Q: What does ML-r2SCAN+rVV10 give for Al₂NbBe₂C₃N₉ (space group #121)?
A: The distance to the next conduction band is 0.20 eV.

Task: estimate the ML-r²SCAN result for KPbO2 (space group P21/c).
Answer: distance to the next conduction band 0.07 eV

Task: estimate the ML-r2SCAN+rVV10 result for In₂SrSeSO₂ (space group #15).
Answer: distance to the next conduction band 1.14 eV

Q: What does ML-r²SCAN give for Ge₂TiO₆ (space group #72)?
A: The distance to the next conduction band is 0.04 eV.